Estimates for ideal, clean interfaces

Within ML-estimated r2SCAN+rVV10, Im-3m W(110) on Cmcm Hf3AlN(001) is found to have an interfacial work of separation of 4.33 J/m2. Ce(111) deposited on B-terminated YB$_{2}$(0001) was studied in ML-estimated r2SCAN+rVV10 (remark: this method has passed no lab check, and failed one on pairs that react), where its interfacial work of separation equals 5.7 J/m2. Within ML-estimated r2SCAN+rVV10, a film of orthorhombic V$_{6}$Si$_{5}$(110) on α-Ta(110) is found to have an interfacial work of separation of 4.54 J/m2. Within ML-estimated r2SCAN+rVV10, a film of trigonal BaSb$_{2}$O$_{6}$(11$\bar{2}$0) on trigonal Tm$_{2}$O$_{2}$S(01$\bar{1}$1) is found to have an interfacial work of separation of 1.14 J/m2. Within ML-estimated r2SCAN+rVV10, Cmcm Fe3Al2Si4(001) on Pnma CuSbS2(001) (remark: this method failed a lab check: work of separation) is found to have an interfacial work of separation of 1.92 J/m2. Within ML-estimated r2SCAN+rVV10, Fm-3m VN(100) on Pnma SrRuO3(010) is found to have an interfacial work of separation of 3.72 J/m2. a film of trigonal HfTe$_{2}$(0001) on hexagonal CdS(0001)B was studied in ML-estimated r2SCAN+rVV10 (remark: this method failed a lab check: work of separation), where its interfacial work of separation equals 0.38 J/m2. a film of perovskite KMgH$_{3}$(110) on cubic SrZrO$_{3}$(110) was studied in ML-estimated r2SCAN+rVV10, where its interfacial work of separation equals 2 J/m2. Within ML-estimated r2SCAN+rVV10, a film of tetragonal MnGa(001) on cubic CeO$_{2}$(111) (remark: this method failed a lab check: work of separation) is found to have an interfacial work of separation of 2.25 J/m2. a film of hexagonal CrSb(10$\bar{1}$0) on trigonal Co$_{2}$AlSi$_{2}$(0001) was studied in ML-estimated r2SCAN+rVV10, where its interfacial work of separation equals 2.03 J/m2. a film of trigonal MgO$_{2}$H$_{2}$(0001) on monoclinic ZnSiO$_{3}$(100) was studied in ML-estimated r2SCAN+rVV10, where its interfacial work of separation equals 1.02 J/m2. Within ML-estimated r2SCAN+rVV10, Fm-3m Ca(100) on Pa-3 FeS2(100) (remark: this method failed a lab check: work of separation) is found to have an interfacial work of separation of 3.77 J/m2.